Machine-learning estimates for real and hypothetical materials (not calculations).

ML-r2SCAN with HSE06's shift run on glassy Al0.55Si0.33B0.12O1.665 (remark: a learned potential made the glass; this method failed a lab check) finished: estimated Eg (Tauc) = 6.30 eV
ML-r2SCAN with HSE06's shift run on glassy Hf0.65W0.35O2.35 (remark: a learned potential made the glass; this method failed a lab check) finished: estimated Eg (Tauc) = 4.15 eV
ML-r2SCAN with HSE06's shift run on glassy Ge0.15As0.24Se0.61 (remark: a learned potential made the glass; this method failed a lab check) finished: estimated Eg (Tauc) = 1.67 eV
ML-r2SCAN with HSE06's shift run on amorphous Co56La37Ti7 oxide (remark: a learned potential made the glass; this method failed a lab check) finished: estimated Eg (Tauc) = 4.00 eV
ML-r2SCAN with HSE06's shift run on glassy Mg0.41Al0.28Si0.16B0.15O1.375 (remark: a learned potential made the glass; this method failed a lab check) finished: estimated Eg (Tauc) = 5.62 eV
ML-r2SCAN with HSE06's shift run on amorphous Ge8In13Te79 (remark: a learned potential made the glass; this method failed a lab check) finished: estimated Eg (Tauc) = 0.63 eV
ML-r2SCAN with HSE06's shift run on amorphous Ta37Zr35Al28 oxide (remark: a learned potential made the glass; this method failed a lab check) finished: estimated Eg (Tauc) = 4.91 eV
ML-r2SCAN with HSE06's shift run on amorphous Ag27Al11Sb14Se48 (remark: a learned potential made the glass; this method failed a lab check) finished: estimated Eg (Tauc) = 1.28 eV
ML-r2SCAN with HSE06's shift run on glassy Sr0.53Y0.47O1.235 (remark: a learned potential made the glass; this method failed a lab check) finished: estimated Eg (Tauc) = 4.41 eV
ML-r2SCAN with HSE06's shift run on glassy La0.64Bi0.31Si0.05O1.525 (remark: a learned potential made the glass; this method failed a lab check) finished: estimated Eg (Tauc) = 3.50 eV
ML-r2SCAN with HSE06's shift run on glassy CaAlSiBOxNy (Ca:Al:Si:B = 31:25:23:21, O:N = 50:50) (remark: a learned potential made the glass; this method failed a lab check) finished: estimated Eg (Tauc) = 4.66 eV
ML-r2SCAN with HSE06's shift run on glassy Ge0.4Se0.19S0.41 (remark: a learned potential made the glass; this method failed a lab check) finished: estimated Eg (Tauc) = 1.64 eV
ML-r2SCAN with HSE06's shift run on glassy SiSrOxNy (Si:Sr = 76:24, O:N = 50:50) (remark: a learned potential made the glass; this method failed a lab check) finished: estimated Eg (Tauc) = 4.90 eV
ML-r2SCAN with HSE06's shift run on glassy BAlZrOxNy (B:Al:Zr = 72:21:7, O:N = 56:44) (remark: a learned potential made the glass; this method failed a lab check) finished: estimated Eg (Tauc) = 4.27 eV
ML-r2SCAN with HSE06's shift run on glassy Si0.51B0.2Ca0.18Al0.11O1.665 (remark: a learned potential made the glass; this method failed a lab check) finished: estimated Eg (Tauc) = 6.96 eV
ML-r2SCAN with HSE06's shift run on amorphous Y76Te24 (remark: a learned potential made the glass; this method failed a lab check) finished: estimated Eg (Tauc) = 2.40 eV